Estimates, from a fitted model

# ML-estimated elastic constant C33 [GPa]; ML-estimated thermal conductivity [W/(m K)]; ML-estimated Debye θ [kelvin]
Mo5W2Ge | 440, 21.2, 391
Sr3Ca9FeTe13 | 76, 1.59, 221
Cu<sub>2</sub>La<sub>3</sub>K<sub>4</sub>O<sub>3</sub>F<sub>11</sub> | 90, 1.56, 320
Bi<sub>6</sub>SnTe<sub>9</sub>S (#166) | 46, 0.71, 155
Hg0.996Al0.004O (P63mc) | 74, 2.66, 139
Nb<sub>2</sub>Zn | 250, 19.4, 365
Pb<sub>3</sub>V<sub>2</sub> | 120, 1.79, 168
Cs<sub>2</sub>As<sub>4</sub>Sr<sub>3</sub>O<sub>14</sub> | 90, 1.40, 297
Mg<sub>0.029</sub>C<sub>0.029</sub>Ga<sub>0.8478</sub>Al<sub>0.0942</sub>N | 350, 16.2, 622
Nb<sub>3</sub>Zr | 200, 19.4, 229
HMn₂B₂C | 260, 17.9, 670
FeGd<sub>3</sub>O<sub>6</sub> | 260, 3.56, 403
Zn<sub>2</sub>GeS<sub>4</sub> | 100, 3.53, 317
Mn2.86Sn1.14 | 150, 3.36, 282
Ir0.9Fe0.1O2 | 529, 52, 419
NY<sub>2</sub> | 160, 18.3, 373
IrO<sub>1.9</sub>N<sub>0.1</sub> | 470, 31.5, 393
KAsH<sub>6</sub> | 23, 1.96, 260
B<sub>2</sub>Mo<sub>5</sub>As | 380, 22.4, 466
Nd6TeS12 | 120, 1.03, 280
Ga<sub>2</sub>Mn<sub>3</sub>F<sub>12</sub> | 130, 2.88, 410
Bi<sub>0.99</sub>Dy<sub>0.01</sub> | 42, 8.5, 118
CaIF (P4/nmm) | 20, 2.31, 207
Tl<sub>12</sub>Nb<sub>3</sub>SbSe<sub>15</sub> | 42, 0.281, 121
Pr<sub>0.94</sub>La<sub>0.06</sub>H<sub>3</sub>O<sub>3</sub> | 100, 1.98, 363
Al<sub>0.81</sub>Sc<sub>0.19</sub>N (#186) | 280, 8.8, 813
ErSi<sub>2</sub>W<sub>2</sub>C | 340, 13.9, 359
Ho2Pd2In0.95Sn0.05 | 130, 15.8, 218
PbMgCaC<sub>2</sub>S<sub>7</sub> | 61, 0.95, 245
Tl3AsTe3 | 30, 0.374, 98.0
CuGeSe2 | 90, 3.12, 240
TbCW<sub>2</sub>Cl<sub>2</sub> | 160, 5.8, 245